{"compound": "amorphous B77Ta23 oxide", "method": "ML-r2SCAN with HSE06's shift", "remark": "a learned potential made the glass; this method failed a lab check", "predicted Tauc gap [eV]": 5.27}
{"compound": "amorphous La81Zr19 oxide", "method": "ML-r2SCAN with HSE06's shift", "remark": "a learned potential made the glass; this method failed a lab check", "predicted Tauc gap [eV]": 5.02}
{"compound": "amorphous tungsten-silicon-sulfur (14 at.% W, 9 at.% Si and 77 at.% S)", "method": "ML-r2SCAN with HSE06's shift", "remark": "a learned potential made the glass; this method failed a lab check", "predicted Tauc gap [eV]": 1.99}
{"compound": "amorphous W11.8Sn11.2Si6.5O70.6", "method": "ML-r2SCAN with HSE06's shift", "remark": "a learned potential made the glass; this method failed a lab check", "predicted Tauc gap [eV]": 4.06}
{"compound": "amorphous Si22.7Al18.6O29.3N29.3", "method": "ML-r2SCAN with HSE06's shift", "remark": "a learned potential made the glass; this method failed a lab check", "predicted Tauc gap [eV]": 5.05}
{"compound": "amorphous Sb18Si33Se49", "method": "ML-r2SCAN with HSE06's shift", "remark": "a learned potential made the glass; this method failed a lab check", "predicted Tauc gap [eV]": 1.45}
{"compound": "amorphous Si67Ge22Al11 oxide", "method": "ML-r2SCAN with HSE06's shift", "remark": "a learned potential made the glass; this method failed a lab check", "predicted Tauc gap [eV]": 5.82}
{"compound": "amorphous germanium-tellurium-sulfur (32 at.% Ge, 57 at.% Te and 11 at.% S)", "method": "ML-r2SCAN with HSE06's shift", "remark": "a learned potential made the glass; this method failed a lab check", "predicted Tauc gap [eV]": 0.58}
{"compound": "amorphous Si34Y7O20.1N38.9", "method": "ML-r2SCAN with HSE06's shift", "remark": "a learned potential made the glass; this method failed a lab check", "predicted Tauc gap [eV]": 4.53}
{"compound": "amorphous As42Nb34Cu24 oxide", "method": "ML-r2SCAN with HSE06's shift", "remark": "a learned potential made the glass; this method failed a lab check", "predicted Tauc gap [eV]": 4.05}
{"compound": "amorphous Hf63Al30Zr7 oxide", "method": "ML-r2SCAN with HSE06's shift", "remark": "a learned potential made the glass; this method failed a lab check", "predicted Tauc gap [eV]": 5.52}
{"compound": "amorphous B46Si44Al10 oxynitride with 5% N", "method": "ML-r2SCAN with HSE06's shift", "remark": "a learned potential made the glass; this method failed a lab check", "predicted Tauc gap [eV]": 6.86}
{"compound": "amorphous scandium-arsenic-antimony (22 at.% Sc, 8 at.% As and 70 at.% Sb)", "method": "ML-r2SCAN with HSE06's shift", "remark": "a learned potential made the glass; this method failed a lab check", "predicted Tauc gap [eV]": 0.99}
{"compound": "amorphous Al65B29P6 oxide", "method": "ML-r2SCAN with HSE06's shift", "remark": "a learned potential made the glass; this method failed a lab check", "predicted Tauc gap [eV]": 6.39}
{"compound": "amorphous Ti28.6Sr3.4Zr2.4O65.5", "method": "ML-r2SCAN with HSE06's shift", "remark": "a learned potential made the glass; this method failed a lab check", "predicted Tauc gap [eV]": 4.11}
{"compound": "amorphous Bi17.4Ge8Sn6.2Si4.7O63.8", "method": "ML-r2SCAN with HSE06's shift", "remark": "a learned potential made the glass; this method failed a lab check", "predicted Tauc gap [eV]": 3.69}
{"compound": "amorphous Ge45Ta48Se7", "method": "ML-r2SCAN with HSE06's shift", "remark": "a learned potential made the glass; this method failed a lab check", "predicted Tauc gap [eV]": 2.37}
{"compound": "amorphous Si19.8Ta11.6O68.6", "method": "ML-r2SCAN with HSE06's shift", "remark": "a learned potential made the glass; this method failed a lab check", "predicted Tauc gap [eV]": 5.25}
{"compound": "amorphous Ti18.8B17.4O63.8", "method": "ML-r2SCAN with HSE06's shift", "remark": "a learned potential made the glass; this method failed a lab check", "predicted Tauc gap [eV]": 4.21}
{"compound": "amorphous Se28Ti72", "method": "ML-r2SCAN with HSE06's shift", "remark": "a learned potential made the glass; this method failed a lab check", "predicted Tauc gap [eV]": 2.89}
{"compound": "amorphous Sn14.7In14.7W4.8O65.8", "method": "ML-r2SCAN with HSE06's shift", "remark": "a learned potential made the glass; this method failed a lab check", "predicted Tauc gap [eV]": 3.01}
{"compound": "amorphous Ge37Sb14Te35Se14", "method": "ML-r2SCAN with HSE06's shift", "remark": "a learned potential made the glass; this method failed a lab check", "predicted Tauc gap [eV]": 0.48}
{"compound": "amorphous Ti17.9Si13.5Bi2.4O66.3", "method": "ML-r2SCAN with HSE06's shift", "remark": "a learned potential made the glass; this method failed a lab check", "predicted Tauc gap [eV]": 4.28}
{"compound": "amorphous In22Se78", "method": "ML-r2SCAN with HSE06's shift", "remark": "a learned potential made the glass; this method failed a lab check", "predicted Tauc gap [eV]": 1.28}
{"compound": "amorphous germanium-tellurium-selenium (55 at.% Ge, 16 at.% Te and 29 at.% Se)", "method": "ML-r2SCAN with HSE06's shift", "remark": "a learned potential made the glass; this method failed a lab check", "predicted Tauc gap [eV]": 0.49}
{"compound": "amorphous germanium-arsenic-tellurium (29 at.% Ge, 48 at.% As and 23 at.% Te)", "method": "ML-r2SCAN with HSE06's shift", "remark": "a learned potential made the glass; this method failed a lab check", "predicted Tauc gap [eV]": 0.56}
{"compound": "amorphous Ta22.6Mg6.5B3.2O67.7", "method": "ML-r2SCAN with HSE06's shift", "remark": "a learned potential made the glass; this method failed a lab check", "predicted Tauc gap [eV]": 4.78}
{"compound": "amorphous La15.5Ca10.1Al9.7B6.7O58", "method": "ML-r2SCAN with HSE06's shift", "remark": "a learned potential made the glass; this method failed a lab check", "predicted Tauc gap [eV]": 5.53}
{"compound": "amorphous Hf27.9Ta8.3O38.3N25.5", "method": "ML-r2SCAN with HSE06's shift", "remark": "a learned potential made the glass; this method failed a lab check", "predicted Tauc gap [eV]": 3.32}
{"compound": "amorphous Si25.7Ba18.6O26.7N28.9", "method": "ML-r2SCAN with HSE06's shift", "remark": "a learned potential made the glass; this method failed a lab check", "predicted Tauc gap [eV]": 3.78}
{"compound": "amorphous Zr15.8La11B9.9O63.2", "method": "ML-r2SCAN with HSE06's shift", "remark": "a learned potential made the glass; this method failed a lab check", "predicted Tauc gap [eV]": 5.38}
{"compound": "amorphous K45.4Si10.6O44", "method": "ML-r2SCAN with HSE06's shift", "remark": "a learned potential made the glass; this method failed a lab check", "predicted Tauc gap [eV]": 3.70}